Learned estimates of DFT results for real and hypothetical materials (not simulated directly):

amorphous Ge₀.₁₆As₀.₀₅Te₀.₆₆Se₀.₁₃ by ML-r²SCAN with HSE06's shift (remark: a learned potential made the glass; this method failed a lab check) -> estimated optical band gap (Tauc) 0.71 eV
amorphous Ti₀.₈₆Si₀.₁₄ by ML-r²SCAN with HSE06's shift (remark: a learned potential made the glass; this method failed a lab check) -> estimated optical band gap (Tauc) 2.92 eV
amorphous ZrBOxNy (Zr:B = 86:14, O:N = 76:24) by ML-r²SCAN with HSE06's shift (remark: a learned potential made the glass; this method failed a lab check) -> estimated optical band gap (Tauc) 3.62 eV
amorphous In₀.₄₁Se₀.₅₉ by ML-r²SCAN with HSE06's shift (remark: a learned potential made the glass; this method failed a lab check) -> estimated optical band gap (Tauc) 1.23 eV